Estimates, from a fitted model

ML-estimated band gap E_g [eV]
InO$_{6}$SbBa$_{2}$: 3.08
Ge0.6Si0.4C: 2.64
magnesium copper oxide (Mg$_{0.9}$Cu$_{0.1}$O): 3.31
NaAl0.1Yb0.9P2S6: 1.87
gadolinium palladium oxide (Gd$_{4}$PdO$_{8}$): 2.10
rubidium potassium gadolinium sulfide (Rb$_{0.1}$K$_{0.9}$GdS$_{2}$): 3.79
Ca0.9899Fe0.0101O: 5.74
In$_{0.04}$B$_{0.96}$Sb: 1.36
CdS$_{0.2}$Te$_{0.8}$ (F-43m, No. 216): 1.48
In2P4Sr3: 1.36
yttrium niobium oxide (Y$_{0.44}$Nb$_{3.56}$O$_{6.91}$): 0.48
K$_{4}$Ta$_{3}$ZnGe$_{2}$Se$_{12}$: 1.85
cesium potassium iron oxide (Cs$_{13}$K$_{2}$Fe$_{10}$O$_{21}$): 2.62
rubidium lead chloride (Rb$_{4}$PbCl$_{6}$): 4.30
strontium hafnium titanium oxide (SrHf$_{0.17}$Ti$_{0.83}$O$_{3}$): 3.27
MgGeS$_{2}$: 2.20
MnSn$_{0.04}$Si$_{0.96}$N$_{2}$: 3.46
Rb$_{2}$SnI$_{3}$F$_{3}$: 1.91
Cs$_{1.2}$Tl$_{0.8}$AgBiI$_{6}$: 1.87
Tl$_{2}$Ge(AsS$_{3}$)$_{2}$: 1.98
Ba0.97Ca0.03Sr2As2: 1.55
Cs4LaSb3Te2O6: 1.96
aluminum indium antimonide (Al$_{0.64}$In$_{0.36}$Sb): 1.33
NaCs$_{2}$VBr$_{0.25}$Cl$_{5.75}$: 2.59
ScIO: 3.38
AgZn$_{0.9}$Ba$_{0.1}$AsS$_{3}$: 2.14
KZnPS$_{4}$: 3.55
Rb2ZrPbS4: 1.95
Cs2PbSe2(H2O)2: 2.51
RbInSb2S6.3Te0.7 (C2): 2.02
osmium silicide (OsSi$_{4}$): 0.58
magnesium zinc mercury sulfide (MgZn$_{1.2}$Hg$_{1.8}$S$_{4}$) (P6$_{3}$mc, No. 186): 2.18